Estimates for ideal, clean interfaces

* cubic SrZrO3 (110) deposited on half-Heusler HoAuSn (110): ML-predicted r2SCAN+rVV10 work of separation 1.6 J/m²
* I41/amd YVO4(110) on R-3c Ga2O3(10-11): ML-predicted r2SCAN+rVV10 work of separation 1.2 J/m²